compound & method & work per unit area to rigidly separate the interface [J/m^2] \\
\hline
monolayer PtTe2 on AuIn2(111) & ML-r2SCAN+rVV10 & 0.62 \\
TiN(110)–1L InSe interface & ML-r2SCAN+rVV10 & 2.42 \\
Tl(10-10)–1L WSSe (S side down) interface & ML-r2SCAN+rVV10 & 0.41 \\
ZrTe2–1L GeSe interface & ML-r2SCAN+rVV10 & 0.31 \\
monolayer MoSSe (Se side down) on Ta2Se & ML-r2SCAN+rVV10 & 0.34 \\
TaC(100)–1L PtS2 interface & ML-r2SCAN+rVV10 & 1.27 \\
monolayer PtS2 on Al(100) & ML-r2SCAN+rVV10 & 0.82 \\
Mo(110)–1L SnS interface & ML-r2SCAN+rVV10 & 3.93 \\
Pd(100)–1L arsenene interface & ML-r2SCAN+rVV10 & 2.19 \\
monolayer BiOI on Ti(10-11) & ML-r2SCAN+rVV10 & 1.37 \\
monolayer α-In2Se3 (octahedral In down) on graphite & ML-r2SCAN+rVV10 & 0.32 \\
monolayer phosphorene on RuO2(110) & ML-r2SCAN+rVV10 & 2.14 \\
monolayer antimonene on TaN(110) & ML-r2SCAN+rVV10 & 2.48 \\
monolayer GaS on NiSi2(111) & ML-r2SCAN+rVV10 & 0.30 \\
monolayer BiOI on Pt3Sn(111) & ML-r2SCAN+rVV10 & 0.38 \\
TaC(100)–1L MoTe2 interface & ML-r2SCAN+rVV10 & 0.81 \\
monolayer BiOBr on PdBi2 & ML-r2SCAN+rVV10 & 0.28 \\
Ni(100)–1L TiS3 interface & ML-r2SCAN+rVV10 & 3.44 \\
monolayer SnS on Cd(10-10) & ML-r2SCAN+rVV10 & 0.52 \\
Re(10-10)–1L HfS2 interface & ML-r2SCAN+rVV10 & 2.18 \\
Pt(111)–1L ZrS3 interface & ML-r2SCAN+rVV10 & 1.41 \\
monolayer Bi2Se3 on NbC(100) & ML-r2SCAN+rVV10 & 0.66 \\
Rh(111)–1L PdS2 interface & ML-r2SCAN+rVV10 & 2.08 \\
monolayer PbI2 on CuZn(110) & ML-r2SCAN+rVV10 & 0.27 \\